# Estimates from a network trained on simulations for known or invented materials (not first-principles results)

1. Pt3Sn (111)/scheelite-type BaWO4 (001) interface: ML-r²SCAN+rVV10 with HSE06 band edges n-SBH 2.59 eV
2. Ni (111)/rock salt-type KBr (110) interface: ML-r²SCAN+rVV10 with HSE06 band edges n-SBH 2.10 eV